Estimates, from a fitted model

Columns: ML-estimated transverse sound velocity [km/s]; ML-estimated incompressibility [GPa]; ML-estimated thermal conductivity k [W/(m K)]; ML-estimated formation enthalpy [eV/at.]
CdSb<sub>2</sub>Te<sub>3</sub>Se | 1.63, 33, 0.54, -0.25
PCPt | 3.26, 190, 32, -0.01
half-Heusler HfRuSb | 2.24, 160, 13, -0.66
hexagonal Er<sub>0.4</sub>Y<sub>0.6</sub> (No. 194) | 2.06, 42, 10, -0.08
AlGeCu<sub>3</sub> | 2.45, 110, 39, -0.12
Cr<sub>2</sub>AlB | 4.81, 180, 26, -0.30
Fe<sub>0.6</sub>Ru<sub>0.4</sub> | 3.51, 220, 42, 0.06
Ga<sub>3</sub>As<sub>2</sub> | 2.61, 60, 6.0, -0.33